{"formula": "diamond (110)–NbIr interface", "xc": "ML-r2SCAN with HSE06 band edges", "remark": "this method failed a lab check", "Schottky barrier to the conduction band [eV]": 4.31}